Within ML-r²SCAN with HSE06 band edges, Sc₃FeC₄/diamond(111) (remark: this method failed a lab check) is found to have an Ec − EF at the interface of 4.2 eV.
Within ML-r²SCAN with HSE06 band edges, YGa/AlSb(110) (remark: this method failed a lab check) is found to have an Ec − EF at the interface of 0.7 eV.
ZrRu2 on 4H-SiC(0001) was studied in ML-r²SCAN with HSE06 band edges (remark: this method failed a lab check), where its Ec − EF at the interface equals 1.1 eV.
Within ML-r²SCAN with HSE06 band edges, Hf₂Ga₃/Ge(001) (remark: this method failed a lab check) is found to have an Ec − EF at the interface of 0.5 eV.
NbRh/O-terminated diamond(001) was studied in ML-r²SCAN with HSE06 band edges (remark: this method failed a lab check), where its Ec − EF at the interface equals 3.2 eV.
Within ML-r²SCAN with HSE06 band edges, CoSn₂/Si(110), with interfacial Te (remark: this method failed a lab check) is found to have an Ec − EF at the interface of 0.4 eV.
ErAs/Si(001) was studied in ML-r²SCAN with HSE06 band edges (remark: this method failed a lab check; 4f levels left out), where its Ec − EF at the interface equals 0.3 eV.
Within ML-r²SCAN with HSE06 band edges, ZrRu on ZnO(0001) (remark: this method failed a lab check) is found to have an Ec − EF at the interface of -0.7 eV.
Within ML-r²SCAN with HSE06 band edges, NbPd₃/CdZnTe₂(001) (remark: this method failed a lab check) is found to have an Ec − EF at the interface of 0.8 eV.
Within ML-r²SCAN with HSE06 band edges, LaIr2 on AlN(0001) (remark: this method failed a lab check) is found to have an Ec − EF at the interface of 3.0 eV.
Be₅Au/AlGaSb₂(001) was studied in ML-r²SCAN with HSE06 band edges (remark: this method failed a lab check), where its Ec − EF at the interface equals 0.5 eV.
Zr₂Cu/GaN(0001) was studied in ML-r²SCAN with HSE06 band edges (remark: this method failed a lab check), where its Ec − EF at the interface equals 1.0 eV.
ZrPt₃/In₂AsP(001) was studied in ML-r²SCAN with HSE06 band edges (remark: this method failed a lab check), where its Ec − EF at the interface equals 0.0 eV.
Within ML-r²SCAN with HSE06 band edges, Sc on ZnO(0001) (remark: this method failed a lab check) is found to have an Ec − EF at the interface of 0.1 eV.
Within ML-r²SCAN with HSE06 band edges, ScNiGa₂/GaAs(110) (remark: this method failed a lab check) is found to have an Ec − EF at the interface of 0.4 eV.
Within ML-r²SCAN with HSE06 band edges, PtSn/ZnO(101̄0) (remark: this method failed a lab check) is found to have an Ec − EF at the interface of 0.1 eV.